| Crystal | Space group | Method | Remark | Result |
|---|---|---|---|---|
| ZnGa$_{2}$SiN$_{4}$ | P6$_{3}$ | ML-r2SCAN meta-GGA | - | estimated direct band gap 3.1 eV |
| La$_{2}$Mn$_{3}$CoGe$_{4}$Ir | P-42m | ML-r2SCAN meta-GGA | - | R(650 nm) 49 % |
| Sn$_{0.125}$Si$_{0.875}$/MgS grown on Si$_{0.1875}$Ge$_{0.8125}$(001) | - | ML-HSE06 with spin–orbit coupling | - | estimated band gap of MgS 4.2 eV |
| Sr$_{7}$ZnTa$_{32}$O$_{88}$ | P312 | ML-r2SCAN meta-GGA | - | E$_{coh}$ 7.2 eV per atom |
| Cu$_{4}$PdGa$_{5}$ | P4/mmm | ML-r2SCAN meta-GGA | - | longitudinal wave speed c$_{L}$ 4.3 km/s |
| ScAu$_{3}$Al$_{2}$ | P6$_{3}$/mmc | ML-r2SCAN meta-GGA | - | universal anisotropic index 0.3 |
| a-Al$_{2}$O$_{3}$–P$_{2}$O$_{5}$ (61 mol% Al$_{2}$O$_{3}$, 39 mol% P$_{2}$O$_{5}$) | - | ML-r²SCAN+rVV10 | a learned potential made the glass | mean bond length 1.70 Å |
| Pd$_{4}$IrGa$_{5}$ | P4/mmm | ML-r2SCAN meta-GGA | - | T$_{lum}$ (film thickness 10 nm) 42 % |